Machine-learning estimates for known or invented materials (not simulated directly).

* Ca₅Al₁₅SnRh₄ [#140]: ML-DFT (r2SCAN) predicted electronic band gap 0.00 eV
* Mg3Zr6Ag5Au2 [Fmmm]: ML-DFT (r2SCAN) predicted electronic band gap 0.00 eV
* CaSe₃ [#63]: ML-r²SCAN+rVV10 predicted electronic band gap 0.00 eV
* Ag₂BeSiTeSe₃ [#8]: ML-r²SCANh predicted electronic band gap 1.61 eV
* TiV₂Ga [#63]: ML-DFT (r2SCAN) predicted electronic band gap 0.00 eV
* ZnMn₁₁O₁₆ [#21]: ML-r²SCAN+U predicted electronic band gap 1.02 eV
* Y₂NiHfSe₆ [#60]: ML-r²SCAN+rVV10 predicted electronic band gap 0.64 eV
* PdGe₁₅O₃₂ [#5]: ML-DFT (r2SCAN) predicted electronic band gap 1.92 eV
* SrCoO₃ (strontium cobaltite) [#166]: ML-DFT (r2SCAN) predicted electronic band gap 0.00 eV
* BaSr₂Si₃O₉ [#2]: ML-r²SCAN+U predicted electronic band gap 5.22 eV
* Li2YScCd2Sb4 [P-3m1]: ML-DFT (PBEsol) predicted electronic band gap 0.00 eV
* SrBr2F8 [I-4]: ML-r²SCAN+rVV10 predicted electronic band gap 3.85 eV
* SrMn₂Ge [#194]: ML-DFT (r2SCAN) predicted electronic band gap 0.00 eV
* CdSeF₆ [#146]: ML-DFT (r2SCAN) predicted electronic band gap 4.65 eV
* Y₆GaBi₂ [#189]: ML-r²SCAN+rVV10 predicted electronic band gap 0.00 eV
* Mg₃ZnSe₃O [#5]: ML-r²SCAN+rVV10 predicted electronic band gap 2.60 eV